Values estimated by a neural network for known or invented materials (not first-principles results):

1. SrTl(100) [Pm-3m]/Ba5Sb4(001) [Cmce] interface, lattice match 2: ML-r2SCAN+rVV10 with HSE06 band edges (remark: this method failed a lab check) Schottky barrier to the conduction band 0.32 eV
2. monolayer BiOBr supported on Ta2Se: ML-r2SCAN+rVV10 unrelaxed work of adhesion 0.27 J/m2
3. Rh on AlP(110): ML-r2SCAN meta-GGA interface energy -0.82 J/m2
4. YO (P63/mmc), neutral O vacancy, O-rich: ML-r2SCAN meta-GGA defect formation enthalpy ΔHf 6.76 eV
5. monoclinic Na3 Np1 Se6 Y2 (C2/m), neutral vacancy on the Y sublattice (V_Y), μ_Y at the Y-rich limit: ML-r2SCAN+rVV10 defect formation enthalpy ΔHf 6.33 eV
6. orthorhombic Ag1 In1 S1 (Pnma), (010) face, from the bulk band edges: ML-r2SCAN meta-GGA VBM depth below vacuum 4.84 eV
7. monoclinic P3 Re1 Si3 (Pm), interstitial Si (Si_i): ML-HSE06 hybrid DFT (remark: further charges may be stable) transition level ε(+/0) measured from the VBM 0.91 eV
8. monoclinic Al1 P1 S2 Se2 (C2), (110) face: ML-r2SCAN+rVV10 γ_surf 0.34 J/m2
9. monoclinic Cs2 Se2 Sn1 Te1 (C2/m), neutral vacancy on the Cs sublattice (V_Cs), μ_Cs at the Cs-rich limit: ML-r2SCAN+rVV10 defect formation enthalpy ΔHf 3.86 eV
10. Ru host with I solute at T = 650 K: ML-r2SCAN meta-GGA segregation free energy at grain boundaries (ΔF_seg) -1.43 eV
11. Hf0.63Li0.37O1.445 glass: ML-r2SCAN with HSE06's shift (remark: a learned potential made the glass; this method failed a lab check) predicted optical band gap (Tauc) 5.57 eV
12. rhombohedral Nd1 Rb1 S2 (R-3m): ML-GW (G₀W₀@r2SCAN) (remark: 4f levels left out) predicted bandgap energy 3.90 eV